Surrogate-model predictions

Formula & Functional & Remark & Work of separation [J/m²] \\
\hline
Fm-3m Co2MnGe(111) on P-3m1 MgBr2(0001) & ML-estimated r2SCAN+rVV10 & this method failed a lab check: work of separation & 0.45 \\
cubic TaN(100)/cubic ZrRu(111) interface & ML-estimated r2SCAN+rVV10 & - & 3.37 \\